Estimates, from a fitted model

# ML-estimated forbidden gap [electron-volts]; ML-estimated Debye temperature Θ_D [K]; ML-estimated melting point [K]; ML-estimated bulk modulus [gigapascals]
CuIr0.9Pt1.1Se4 is 0.44, 208, 1178, 80
Bi2SeS2 is 0.56, 191, 988, 43
La3O3Se is 3.28, 318, 2248, 100
MoNbC5O7 is 2.94, 317, 949, 33
K0.09Cs0.91Cl is 7.98, 166, 881, 18
SO (sulfur monoxide) is 3.51, 205, 289, 9
Eu3SBr3O6 is 2.57, 250, 1241, 61
Yb2GePbSe6 is 1.11, 181, 1313, 43
IrCs2Br6 is 1.41, 106, 783, 12
Cs2AgBi0.7Sb0.3Br6 is 2.14, 138, 814, 23
GaSb0.4P0.6 is 1.51, 352, 1177, 76
GaSmBa3S6 is 2.91, 246, 1651, 50
Zn0.06Mg0.94SnAs2 is 1.11, 267, 1061, 55
Al0.1In0.9Sb is 0.40, 210, 827, 48
Rb1.9Cs0.1MnS2 is 2.92, 192, 1172, 25
SnSr2Sb3Br3O7 is 3.04, 234, 1109, 41
Cu0.15Mg0.85F2 is 5.18, 572, 1375, 90
YCsTe4O10 is 3.49, 239, 1133, 37
La0.15Y0.85SbPt is 0.16, 274, 1899, 120
Cs2Ge0.91Bi0.03I5.97 is 1.25, 100, 699, 11
Ba0.63Pb0.37S (Fm-3m, No. 225) is 2.02, 203, 1545, 42
Sn3CdTe4 is 0.29, 188, 949, 40
Co(GeP)3 is 0.87, 467, 1063, 100
ZnGdKTe3 is 1.98, 160, 1302, 23